According to ML-r2SCAN+rVV10 with HSE06 band edges, Ti(10-11)/BaCu2S2(101) (remark: this method failed a lab check) has an n-type Schottky barrier height of 0.72 eV.

At the ML-r2SCAN+rVV10 with HSE06 band edges level, P-62m TaN(10-11) on P4mm BaTiO3(100) (remark: this method failed a lab check) shows an n-type Schottky barrier height of 0.14 eV.

At the ML-r2SCAN+rVV10 with HSE06 band edges level, YZn(100)/ZnSb2O6(100) (remark: this method failed a lab check) shows an n-type Schottky barrier height of -0.73 eV.

According to ML-r2SCAN+rVV10 with HSE06 band edges, Nb(110)/Ga7Te10(01-12) (remark: this method failed a lab check) has an n-type Schottky barrier height of 0.83 eV.

According to ML-r2SCAN+rVV10 with HSE06 band edges, LaMg2(111)/ilmenite-type CaSnO3(0001) (remark: this method failed a lab check) has an n-type Schottky barrier height of -0.22 eV.

According to ML-r2SCAN+rVV10 with HSE06 band edges, Im-3m Nb(100) on F-43m GaP(110) (remark: this method failed a lab check) has an n-type Schottky barrier height of 1.31 eV.

At the ML-r2SCAN+rVV10 with HSE06 band edges level, Pt3Te4(0001)/LiZnN(110) (remark: this method failed a lab check) shows an n-type Schottky barrier height of 1.24 eV.

According to ML-r2SCAN+rVV10 with HSE06 band edges, TbZn(110)/monoclinic Ga2O3(100) (remark: this method failed a lab check; 4f levels left out) has an n-type Schottky barrier height of -0.03 eV.

At the ML-r2SCAN+rVV10 with HSE06 band edges level, TiSi2(001) [Fddd]/K2MgH4(001) (remark: this method failed a lab check) shows an n-type Schottky barrier height of 1.35 eV.

At the ML-r2SCAN+rVV10 with HSE06 band edges level, Ta(111)/LaOS(111) (remark: this method failed a lab check) shows an n-type Schottky barrier height of 1.11 eV.

At the ML-r2SCAN+rVV10 with HSE06 band edges level, NbP(101)/CdCl2(0001) (remark: this method failed a lab check) shows an n-type Schottky barrier height of 0.49 eV.

At the ML-r2SCAN+rVV10 with HSE06 band edges level, TiAl(101)/CaF2(111) (remark: this method failed a lab check) shows an n-type Schottky barrier height of 2.58 eV.

According to ML-r2SCAN+rVV10 with HSE06 band edges, Ta2C(0001)/ZrOS(100) (remark: this method failed a lab check) has an n-type Schottky barrier height of 0.69 eV.

At the ML-r2SCAN+rVV10 with HSE06 band edges level, Pt2Si(101)/Ba2ZnN2(110) (remark: this method failed a lab check) shows an n-type Schottky barrier height of 0.25 eV.

At the ML-r2SCAN+rVV10 with HSE06 band edges level, Ti3O(0001)/Al6Ge5(10-11) (remark: this method failed a lab check) shows an n-type Schottky barrier height of 0.51 eV.

At the ML-r2SCAN+rVV10 with HSE06 band edges level, Pnnm CuSe2(010) on P21/c HfO2(11-1) (remark: this method failed a lab check) shows an n-type Schottky barrier height of 3.25 eV.

According to ML-r2SCAN+rVV10 with HSE06 band edges, Pt2Si(100)/As2SO6(001) (remark: this method failed a lab check) has an n-type Schottky barrier height of 2.67 eV.

According to ML-r2SCAN+rVV10 with HSE06 band edges, ZrPtGe(001)/Cu3PSe4(010) (remark: this method failed a lab check) has an n-type Schottky barrier height of 0.47 eV.

According to ML-r2SCAN+rVV10 with HSE06 band edges, Hf2Te(100)/KBrO3(11-20) (remark: this method failed a lab check) has an n-type Schottky barrier height of 1.63 eV.

According to ML-r2SCAN+rVV10 with HSE06 band edges, Pbam Ru5Si3(010) on P212121 As2O5(100) (remark: this method failed a lab check) has an n-type Schottky barrier height of 0.03 eV.

According to ML-r2SCAN+rVV10 with HSE06 band edges, Ta2Ni(211)/cubic C(110), coincidence cell 2 (remark: this method failed a lab check) has an n-type Schottky barrier height of 4.29 eV.

According to ML-r2SCAN+rVV10 with HSE06 band edges, Ta(110)/CaPdF6(01-12) (remark: this method failed a lab check) has an n-type Schottky barrier height of 1.01 eV.

According to ML-r2SCAN+rVV10 with HSE06 band edges, Fm-3m Pt(111) on R-3m KErS2(10-14) (remark: this method failed a lab check; 4f levels left out) has an n-type Schottky barrier height of 1.40 eV.

According to ML-r2SCAN+rVV10 with HSE06 band edges, CoSi2(110)/MgSb2O6(101), coincidence cell 3 (remark: this method failed a lab check) has an n-type Schottky barrier height of 0.05 eV.

At the ML-r2SCAN+rVV10 with HSE06 band edges level, Ti2AlN(0001)/cubic ZnS(110) (remark: this method failed a lab check) shows an n-type Schottky barrier height of 0.68 eV.

According to ML-r2SCAN+rVV10 with HSE06 band edges, hexagonal NbN(10-10)/Bi2SiO5(100) (remark: this method failed a lab check) has an n-type Schottky barrier height of 1.06 eV.

According to ML-r2SCAN+rVV10 with HSE06 band edges, Cmcm TiSi2(021) on I41/amd Mg2NF(101) (remark: this method failed a lab check) has an n-type Schottky barrier height of 1.64 eV.

At the ML-r2SCAN+rVV10 with HSE06 band edges level, SrNb4O6(001)/InGaAs2(100) [zincblende (110)], coincidence cell 4 (remark: this method failed a lab check) shows an n-type Schottky barrier height of -0.03 eV.

At the ML-r2SCAN+rVV10 with HSE06 band edges level, MgAg(100)/MgO(100) (remark: this method failed a lab check) shows an n-type Schottky barrier height of 2.81 eV.

At the ML-r2SCAN+rVV10 with HSE06 band edges level, P63/mmc Ti(10-11) on Fm-3m CaSe(100) (remark: this method failed a lab check) shows an n-type Schottky barrier height of 0.24 eV.

According to ML-r2SCAN+rVV10 with HSE06 band edges, Pd3Sn(111)/MnSe(100) (remark: this method failed a lab check) has an n-type Schottky barrier height of 1.33 eV.

According to ML-r2SCAN+rVV10 with HSE06 band edges, CoSi(100)/LaOS(110), coincidence cell 2 (remark: this method failed a lab check) has an n-type Schottky barrier height of 1.89 eV.